We used a machine-learned model to estimate what the named method would give for every value below; these are not calculations or measurements. Some random noise has been added.

The ML-predicted r2SCAN functional places the segregation energy for one Ag atom in an interstitial position at the junction of ScIr and Si(111) (remark: an idealized interface) at -2.3 eV.
The ML-predicted r2SCAN functional places the segregation energy (energy change on moving the dopant from inside the semiconductor to its most stable interface site) for one Pd atom in an interstitial position sitting between the TaPd3 (relaxed from COD 1523443) film and the Ge(001) surface (remark: an idealized interface) at -1.24 eV.
According to ML-predicted HSE06, the binding energy (cost of moving the two defects far apart, all species neutral) for interstitial Nb directly beside one H atom in an interstitial position in Si equals about 1.3 eV.
Density functional theory with ML-predicted HSE06 puts the binding energy (cost of moving the two defects far apart, all species neutral) for the nearest-neighbour configuration of an extra Hf atom between lattice sites and the Be_Si substitutional defect in SiGe, ordered as zinc blende (the real alloy is random) at about 2.42 eV.
Within ML-predicted r2SCAN, the relaxed separation work for an interface holding Cr at 2.00 monolayer coverage between Bi(0001) and V-ended V2AlC(0001) (211 MAX structure) (remark: not checked against measurements) comes to 2.2 J/m².
The relaxed work of separation (impurity left on the energetically preferred surface) that ML-predicted r2SCAN+rVV10 assigns to a film of Ag(111) on MoB(110) (α-MoB structure) with an amount of S equivalent to 0.93 ML at the interface (remark: this method has passed no lab check, and failed one on pairs that react) is 0.8 J/m2.
Within ML-predicted r2SCAN, the energy of segregation (dopant at the optimal interface site minus dopant in the semiconductor) for Cr at an interstitial site in the interfacial region of Ir/Ge(001) (remark: an idealized interface) comes to -3.12 eV.
For an extra Al atom between lattice sites at an interface site in the Zr5Ge3/Ge(110) stack (remark: an idealized interface), the energy of segregation (dopant at the optimal interface site minus dopant in the semiconductor) expected from ML-predicted r2SCAN is -2.7 eV.
For the work of separation of Sb(0001) deposited over Al at 1.33 monolayer coverage on MnP-type NiGe(011) (remark: not checked against measurements), ML-predicted r2SCAN yields 0.4 J/m2.
The relaxed film-substrate work of separation obtained with ML-predicted r2SCAN+rVV10 for In(101) in contact with rock salt-type TaN(110) across an interface containing Zr impurities at 1.2e15 cm⁻² (remark: this method has passed no lab check, and failed one on pairs that react) is 3.0 J/m².
[ML-predicted HSE06] The pair dissociation energy (energy needed to split the neutral pair into isolated neutral defects) for a defect pair in crystalline InGaZnO4, with Ga and Zn ordered in rows with Te substituting for O next to the Be-on-Zn substitution is 1.42 eV.
